Approximate values from a learned model for materials that may not exist (not first-principles results):

ML-r2SCAN gives a-Al17.5Ta10.7La7.5O64.3 (remark: a learned potential made the glass) a low-frequency dielectric constant of 15.
ML-r2SCAN predicts that a-Ta15.4Bi14.3Zn5.2O65.1 (remark: a learned potential made the glass) has a low-frequency dielectric constant of 24.
ML-r2SCAN gives amorphous Al48Si46Co6 oxynitride with 22% N (remark: a learned potential made the glass) a low-frequency dielectric constant of 7.4.
ML-r2SCAN gives amorphous germanium-antimony-selenium (32 at.% Ge, 41 at.% Sb and 27 at.% Se) (remark: a learned potential made the glass) a low-frequency dielectric constant of 32.
ML-r2SCAN predicts that a-Zr25.2Sn4.8Ga4.1O66 (remark: a learned potential made the glass) has a low-frequency dielectric constant of 21.
ML-r2SCAN gives a-Hf28.8Sc7.3Zr2.3O38.2N23.4 (remark: a learned potential made the glass) a low-frequency dielectric constant of 24.
ML-r2SCAN predicts that a-Zr22.2Pb16.7O61.1 (remark: a learned potential made the glass) has a low-frequency dielectric constant of 23.
ML-r2SCAN gives amorphous aluminum-silicon-nitrogen-hydrogen (19 at.% Al, 20 at.% Si, 21 at.% N and 40 at.% H, density 2.054 g/cm³) (remark: a learned potential made the glass) a low-frequency dielectric constant of 7.3.
ML-r2SCAN gives a-Si19.8B11.9Al4.3O64 (remark: a learned potential made the glass) a low-frequency dielectric constant of 3.9.
ML-r2SCAN gives a-Si36.6Zr4.1O15.4N43.9 (remark: a learned potential made the glass) a low-frequency dielectric constant of 9.
ML-r2SCAN gives amorphous Ti44B32Al24 oxide (remark: a learned potential made the glass) a low-frequency dielectric constant of 13.
ML-r2SCAN gives amorphous indium-tellurium-selenium (47 at.% In, 37 at.% Te and 16 at.% Se) (remark: a learned potential made the glass) a low-frequency dielectric constant of 21.